# Learned estimates of DFT results for known or invented materials

formula; symmetry; functional; result
tetragonal Ti₂Pt₃AuAl₁₄; I4/mmm; ML-r²SCAN; sunlight absorbed by an opaque piece 42.6 %
tetragonal CuSi₁₂Ge₄Pd₁₂Pt₃; I4̄m2; ML-r²SCAN; interband ε2 (1.25 eV) 22.5
hexagonal La₄Zn₃Si₅; P6̄m2; ML-r²SCAN; elastic constant (C44) 63.9 GPa
tetragonal KCuAgAs₂O₇; I4/mmm; ML-r²SCAN; distance to the next conduction band 0.83 eV